Zn<sub>0.99</sub>Mg<sub>0.01</sub>O — ML-estimated band-gap energy: 3.6 eV
Hint: YbGe3 (Pm-3m) has an ML-estimated C_44 of 51 GPa.
> what's the room-temperature ML-estimated bandgap of Ag1 As1 Hg1 O4?
2.9 eV
ML-estimated thermal conductivity k of Se1 Zn4 is 10.8 W/(m K) at RT.
Specification: ML-estimated band gap of Cu<sub>0.8</sub>V<sub>2.2</sub>F<sub>4</sub>, 3.23 eV
If I recall correctly, Nb<sub>0.98</sub>Ir<sub>0.02</sub> has an ML-estimated hardness of 0.94 GPa.
If I recall correctly, CeCl0.95F0.05O has an ML-estimated band gap E_g of 3.20 eV.
Regarding GdMg4B3O10, its ML-estimated thermal conductivity is 0.0429 W/(cm K).
The accepted ML-estimated shear modulus of LaCu2Cl7 is 11.7 GPa.
Note that the room-temperature ML-estimated E_g of Li2.3Sb0.36S0.64 is 2.3 eV.
The ML-estimated Young's modulus of C1 Hf1 In1 V1 takes the value 204 GPa.
Typical ML-estimated elastic constant C12 of Ag2 Ba1 O2: 61 GPa